Estimates only: a machine-learned model predicted what each named method would give, and no value below is a calculation or measurement. Some random noise has been added.

We consider C on the Si sublattice located at the Si(111)/Hf5Si3 (Mn5Si3 type) boundary (remark: an idealized interface), for which the surrogate r2SCAN dopant segregation energy (best interface site relative to the semiconductor interior, negative if the interface is preferred) is -1.76 eV.
Density functional theory with surrogate r2SCAN puts the segregation energy (minimum dopant energy over interface sites minus its energy within the semiconductor) for the Zn-on-Si substitution at the Si(001) face beneath a layer of NiGe (remark: an idealized interface) at -1.5 eV.
In this work, the segregation energy (negative when the best interface site is more stable than a site inside the semiconductor) for substitutional Be at the plane of contact between VSi2 and Si(110) (remark: an idealized interface) at the surrogate r2SCAN level is -1.5 eV.
Question: For Al at an interstitial site at an interface site in the Y5Ge3/Si(111) stack (remark: an idealized interface), what is the interfacial dopant segregation energy in surrogate r2SCAN? Answer: -2.6 eV.
Using surrogate r2SCAN, we find that the dopant segregation energy (best interface site relative to the semiconductor interior, negative if the interface is preferred) for the B_i defect placed at the Pd3B-on-Si(001) interface (remark: an idealized interface) is -3.0 eV.
What does surrogate r2SCAN give for the segregation energy (dopant energy at the best interface site minus that inside the semiconductor) of substitutional Sn at the plane of contact between YPt2 (relaxed from COD 2310882) and Si(110) (remark: an idealized interface)? -0.4 eV.
If you need the segregation energy (negative when the best interface site is more stable than a site inside the semiconductor) for the Zn_i defect sitting between the ScRu (relaxed from COD 1523180) film and the Ge(001) surface (remark: an idealized interface), surrogate r2SCAN gives -2.6 eV.
With surrogate r2SCAN, the segregation energy (dopant energy at the best interface site minus that inside the semiconductor) for the Li interstitial at the junction of Mo3Si and SiGe(110) (remark: an idealized interface) is about -0.58 eV.
Based on surrogate r2SCAN, the dopant segregation energy (best interface site relative to the semiconductor interior, negative if the interface is preferred) for Al at a site normally held by Si at the interface of ErAs on Si(001) (remark: an idealized interface) is estimated at -1.4 eV.
Note that the surrogate r2SCAN interface segregation energy (referenced to the dopant inside the semiconductor, negative if the best interface site attracts it) for interstitial Cu in the interfacial region of amorphous Y0.8Ta0.2O1.7/SiGe3(001) (remark: an idealized interface; a learned potential made the glass) is -0.96 eV.
Result for a single Ta interstitial at the boundary between Ge(111) and a film of Nb (remark: an idealized interface), surrogate r2SCAN level, interfacial segregation energy (energy at the preferred interface site, taking the semiconductor interior as zero): -4.1 eV.
Applied to Cl at an interstitial site sitting between the HfGa2 film and the Ge(001) surface (remark: an idealized interface), surrogate r2SCAN gives the segregation energy (negative when the best interface site is more stable than a site inside the semiconductor) as about -2.6 eV.
For the interfacial segregation energy of Nb at an interstitial site at the interface that Ge(111) forms with Ir2Si (remark: an idealized interface), surrogate r2SCAN yields -3.38 eV.
When a single Pd interstitial at the interface of Nb2Se3 on Si(110) (remark: an idealized interface) is treated with surrogate r2SCAN, the segregation energy is -1.9 eV.
Turning to B on the Ge sublattice at an interface site in the ZrSi/Ge(111) stack (remark: an idealized interface), the surrogate r2SCAN best-site segregation energy (interface minus semiconductor interior) amounts to -1.2 eV.
The table lists the surrogate r2SCAN dopant segregation energy (best interface site relative to the semiconductor interior, negative if the interface is preferred) for substitutional N at the interface of ScZn on Si(001) (remark: an idealized interface) as -4.07 eV.
